Machine-learning estimates, not calculations

The 1NN complex of the Mn_Hf substitutional defect with Cd on the Hf sublattice in monoclinic HfO2 (space group P21/c) was studied in ML-HSE06, where its binding energy (positive if they attract) (Cd_Hf(0) + Mn_Hf(+2) → Cd_Hf–Mn_Hf(+2)) equals 0.42 eV.